Estimates from a network trained on simulations for known or invented materials:

Calculations on Al on Zn's site in ZnZrNb2O8 (P2) with ML-r²SCAN with HSE06 band edges (remark: further charges may be stable) yield a (+/0) level relative to the valence band maximum of 4.13 eV.
Calculations on Ge on H's site in C19H15N2P (P-1) with ML-DD-RSH-CAM (remark: further charges may be stable) yield a (+/0) level relative to the valence band maximum of 1.97 eV.
With ML-HSE06, we obtain for interstitial Cs in Cs2MoO2(P2O7) (Pmmn) (remark: further charges may be stable) a (+/0) level relative to the valence band maximum of 3.39 eV.
With ML-DD-RSH-CAM, we obtain for interstitial Ag in BaAgP (P63/mmc) (remark: further charges may be stable) a (+/0) level relative to the valence band maximum of 0.64 eV.
With ML-r²SCAN with HSE06 band edges, we obtain for F(O) in ZnPt3O6 (Cmmm) (remark: further charges may be stable) a (+/0) level relative to the valence band maximum of 0.70 eV.
Calculations on F(Se) in MoSeS (R3m) with ML-DD-RSH-CAM (remark: further charges may be stable) yield a (+/0) level relative to the valence band maximum of 0.56 eV.
Calculations on Li(Ca) in Sr4CaO5 (I4/m) with ML-r²SCAN with HSE06 band edges (remark: further charges may be stable) yield a (+/0) level relative to the valence band maximum of 0.53 eV.
Calculations on H(i) in NaAu(IO3)4 (P1) with ML-DD-RSH-CAM (remark: further charges may be stable) yield a (+/0) level relative to the valence band maximum of 3.23 eV.